Approximate values: calculated results with some random noise added.

The approximate r2SCAN+rVV10 value of the energy per unit area to separate the interface into unrelaxed slabs for monolayer Bi2Te3 on W(110) (remark: the sheet didn't stay whole) is about 3.8 J m⁻².
Within approximate r2SCAN, the work per unit area to separate the interface without relaxation for crystalline HfMoN2 on amorphous ZrO2 with 7 O/nm² between them (remark: a learned potential made the glass) comes to 4.1 J m⁻².
Entry for Al2O3 with a crystalline Ta3YN4 metal gate (remark: a learned potential made the glass): approximate r2SCAN work per unit area to separate the interface without relaxation = about 0.5 J m⁻².
For monolayer SnO on Pt(111), we find the approximate r2SCAN+rVV10 energy per unit area to separate the interface into unrelaxed slabs to be about 2.3 J m⁻².
As for ZrO2 with a largely disordered AlSc metal gate, with 4.5 O/nm² at the interface (remark: a learned potential made the glass), the work per unit area to separate the interface without relaxation with approximate r2SCAN comes out at about 3.65 J m⁻².
For HfTe2/monolayer MoTe2, the energy per unit area to separate the interface into unrelaxed slabs expected from approximate r2SCAN+rVV10 is 0.3 J m⁻².
With exchange and correlation described by approximate r2SCAN+rVV10, the energy per unit area to separate the interface into unrelaxed slabs for In (101)/monolayer SnS is 0.48 J m⁻².
For the work per unit area to separate the interface without relaxation for HfO2 with a crystalline ZrN metal gate, with 7 O/nm² at the interface (remark: a learned potential made the glass), the approximate r2SCAN value is about 4.49 J m⁻².
